All results below come from a machine-learned surrogate that estimates what the named method would give; none is a calculation or measurement. Some random noise has been added.

If ML-HSE06 is used for the first-neighbour pair formed by an interstitial Cr atom and one Br atom in place of a host O atom in bixbyite Sc2O3, the resulting binding energy (separated minus paired, all defects neutral) is -0.51 eV.
This section concerns Al occupying one Te site as a nearest neighbour of a single Zn atom replacing Te in monolayer MoTe2, whose pair binding energy (energy of the isolated neutral defects minus that of the neutral pair) in ML-HSE06 is about 0.8 eV.
With exchange and correlation described by ML-HSE06, the neutral-pair binding energy (positive when the pair is more stable than its separate neutral parts) for a vacancy on the S sublattice as a nearest neighbour of Cd occupying one Zn site in zinc-blende ZnS is 1.63 eV.
Checked the ML-HSE06 defect-pair binding energy for Si substituting for Se directly beside substitutional S on the Se site in monolayer MoSe2 (remark: all defects neutral) and got 0.1 eV.
Result for the vanadium interstitial paired with a single F atom replacing Te at nearest-neighbour distance in CdTe, ML-HSE06 level, neutral-pair binding energy: 1.52 eV.
